{"compound": "HfS2 monolayer in contact with Ni(100)", "method": "ML-r2SCAN+rVV10 with HSE06 band edges", "remark": "this method failed a lab check", "electron barrier [eV]": 0.4}
{"compound": "SnS monolayer in contact with AuAl2(111)", "method": "ML-r2SCAN+rVV10 with HSE06 band edges", "remark": "this method failed a lab check", "electron barrier [eV]": 0.9}
{"compound": "PdS2 monolayer in contact with Pt(111)", "method": "ML-r2SCAN+rVV10 with HSE06 band edges", "remark": "this method failed a lab check", "electron barrier [eV]": 0.8}
{"compound": "WSe2 monolayer in contact with Ag(110)", "method": "ML-r2SCAN+rVV10 with HSE06 band edges", "remark": "this method failed a lab check", "electron barrier [eV]": 0.5}
{"compound": "BiOI monolayer in contact with NiSi2(111)", "method": "ML-r2SCAN+rVV10 with HSE06 band edges", "remark": "this method failed a lab check", "electron barrier [eV]": -0.2}
{"compound": "ZrS2 monolayer in contact with 1T-TaS2", "method": "ML-r2SCAN+rVV10 with HSE06 band edges", "remark": "this method failed a lab check", "electron barrier [eV]": 0.4}
{"compound": "monolayer GeSe on Mo(110)", "method": "ML-r2SCAN+rVV10 with HSE06 band edges", "remark": "this method failed a lab check", "electron barrier [eV]": 1.0}
{"compound": "ZrNCl monolayer in contact with Ir(110)", "method": "ML-r2SCAN+rVV10 with HSE06 band edges", "remark": "this method failed a lab check", "electron barrier [eV]": 0.1}
{"compound": "MoSSe monolayer (Se side down) in contact with MoSi2(110)", "method": "ML-r2SCAN+rVV10 with HSE06 band edges", "remark": "this method failed a lab check", "electron barrier [eV]": 0.7}
{"compound": "PbI2 monolayer in contact with Ag(111)", "method": "ML-r2SCAN+rVV10 with HSE06 band edges", "remark": "this method failed a lab check", "electron barrier [eV]": -0.3}
{"compound": "α-In2Se3 monolayer (tetrahedral In down) in contact with ZrSiS", "method": "ML-r2SCAN+rVV10 with HSE06 band edges", "remark": "this method failed a lab check", "electron barrier [eV]": 0.8}
{"compound": "monolayer SnS on Pb(100)", "method": "ML-r2SCAN+rVV10 with HSE06 band edges", "remark": "this method failed a lab check", "electron barrier [eV]": 0.8}
{"compound": "PtS2 monolayer in contact with NbS2", "method": "ML-r2SCAN+rVV10 with HSE06 band edges", "remark": "this method failed a lab check", "electron barrier [eV]": 1.8}
{"compound": "PtTe2 monolayer in contact with TiS2", "method": "ML-r2SCAN+rVV10 with HSE06 band edges", "remark": "this method failed a lab check", "electron barrier [eV]": 1.0}
{"compound": "WSSe monolayer (S side down) in contact with TiTe2", "method": "ML-r2SCAN+rVV10 with HSE06 band edges", "remark": "this method failed a lab check", "electron barrier [eV]": 1.0}
{"compound": "monolayer WSi2N4 on Ta2Se", "method": "ML-r2SCAN+rVV10 with HSE06 band edges", "remark": "this method failed a lab check", "electron barrier [eV]": 0.8}
{"compound": "PtSe2 monolayer in contact with Os(10-10)", "method": "ML-r2SCAN+rVV10 with HSE06 band edges", "remark": "this method failed a lab check", "electron barrier [eV]": 1.3}
{"compound": "ZrNCl monolayer in contact with Ir(100)", "method": "ML-r2SCAN+rVV10 with HSE06 band edges", "remark": "this method failed a lab check", "electron barrier [eV]": 0.5}
{"compound": "GaTe monolayer in contact with VTe2", "method": "ML-r2SCAN+rVV10 with HSE06 band edges", "remark": "this method failed a lab check", "electron barrier [eV]": 1.2}
{"compound": "PbI2 monolayer in contact with Au(100)", "method": "ML-r2SCAN+rVV10 with HSE06 band edges", "remark": "this method failed a lab check", "electron barrier [eV]": 0.2}
{"compound": "monolayer HfS2 on NbSe2", "method": "ML-r2SCAN+rVV10 with HSE06 band edges", "remark": "this method failed a lab check", "electron barrier [eV]": 0.8}
{"compound": "Bi2Se3 monolayer in contact with Ir(110)", "method": "ML-r2SCAN+rVV10 with HSE06 band edges", "remark": "this method failed a lab check", "electron barrier [eV]": -0.5}
{"compound": "monolayer PdSe2 on Ag(110)", "method": "ML-r2SCAN+rVV10 with HSE06 band edges", "remark": "this method failed a lab check", "electron barrier [eV]": 0.7}
{"compound": "monolayer MoSi2N4 on TiSe2", "method": "ML-r2SCAN+rVV10 with HSE06 band edges", "remark": "this method failed a lab check", "electron barrier [eV]": 1.8}
{"compound": "monolayer PtSe2 on Ni(100)", "method": "ML-r2SCAN+rVV10 with HSE06 band edges", "remark": "this method failed a lab check", "electron barrier [eV]": 1.1}
{"compound": "ZrNCl monolayer in contact with Ir(111)", "method": "ML-r2SCAN+rVV10 with HSE06 band edges", "remark": "this method failed a lab check", "electron barrier [eV]": 0.5}
{"compound": "InSe monolayer in contact with Cu(111)", "method": "ML-r2SCAN+rVV10 with HSE06 band edges", "remark": "this method failed a lab check", "electron barrier [eV]": 0.2}
{"compound": "WSe2 monolayer in contact with ZrSiS", "method": "ML-r2SCAN+rVV10 with HSE06 band edges", "remark": "this method failed a lab check", "electron barrier [eV]": 1.4}
{"compound": "MoSSe monolayer (Se side down) in contact with Sn(101)", "method": "ML-r2SCAN+rVV10 with HSE06 band edges", "remark": "this method failed a lab check", "electron barrier [eV]": 0.9}
{"compound": "PtS2 monolayer in contact with Al(110)", "method": "ML-r2SCAN+rVV10 with HSE06 band edges", "remark": "this method failed a lab check", "electron barrier [eV]": 1.0}
{"compound": "monolayer SnS2 on Al(111)", "method": "ML-r2SCAN+rVV10 with HSE06 band edges", "remark": "this method failed a lab check", "electron barrier [eV]": 0.9}
{"compound": "monolayer GaS on 1T-TaSe2", "method": "ML-r2SCAN+rVV10 with HSE06 band edges", "remark": "this method failed a lab check", "electron barrier [eV]": 1.4}